* amorphous Si73Al22Sr5 oxynitride with 10% N: ML-r2SCAN meta-GGA (remark: a learned potential made the glass) form. energy -2.76 eV atom⁻¹
* (310)-oriented RhZn₃As₃ surface (No. 12): ML-r2SCAN+rVV10 specific surface energy 0.69 J/m^2